Estimates for ideal, clean interfaces

Crystal, Functional, Remark, Work of separation (WoS) [J/m2]
NiSb₂(101)/Mg₂Si(110) interface, estimated r2SCAN+rVV10, this method failed a lab check: work of separation, 1.26